NaGeBO4 (room temperature) — ML-estimated band gap: 6.81 electron volts

Tm26Mg9Os8 (room temperature) — ML-estimated melting point: 1231 K

Y2W2O9 (room temperature) — ML-estimated highest Γ-point phonon frequency: 112 meV

Y2Te3 (room temperature) — ML-estimated band gap: 0.63 electron volts

monoclinic Sn2SrReO6 (space group P21/c) (room temperature) — ML-estimated polycrystalline bulk modulus: 71 GPa

CeYSeO5 (room temperature) — ML-estimated band gap: 3.29 electron volts

Ge0.8Sn0.2 (room temperature) — ML-estimated elastic modulus E: 75 GPa

Pb2IrO4 (room temperature) — ML-estimated highest Γ-point phonon frequency: 76.3 meV